Machine-learning estimates for possibly hypothetical materials (not calculations):

At the ML-DFT (r2SCAN) level, TmSc7Ag5B3Rh3 (Fddd) shows a resistivity ρ at 300 K of 78 μΩ-cm. According to ML-DFT (r2SCAN), hexagonal Hf3C2Te (P63/mmc, #194) has a resistivity ρ at 300 K of 22.2 μΩ-cm. According to ML-DFT (r2SCAN), CaGaN (P4/nmm) has a resistivity ρ at 300 K of 15.0 μΩ-cm. According to ML-DFT (r2SCAN), tetragonal Pd4Ni (I4/mmm, #139) has a resistivity ρ at 300 K of 5.4 μΩ-cm. According to ML-DFT (r2SCAN), orthorhombic hafnium monosilicide (Cmcm, #63) has a resistivity ρ at 300 K of 15.7 μΩ-cm. At the ML-DFT (r2SCAN) level, hexagonal Ta3Te4 (P63/m, #176) shows a resistivity ρ at 300 K of 275 μΩ-cm. According to ML-DFT (r2SCAN), orthorhombic Cs6C32Te9 (Pmm2, #25) has a resistivity ρ at 300 K of 17.8 μΩ-cm. At the ML-DFT (r2SCAN) level, monoclinic GaLa4Sb (C2/c, #15) shows a resistivity ρ at 300 K of 176 μΩ-cm.